Estimated by a model fitted to DFT

## monoclinic HfO$_{2}$ (P2$_{1}$/c), selenium-magnesium pair (Se$_{\mathrm{O}}$–Mg$_{\mathrm{Hf}}$)
ML-predicted hybrid DFT (HSE06) results
remark: shallow levels aren't counted
trap level E$_{t}$ − E$_{v}$ (0/-2): 2.55 eV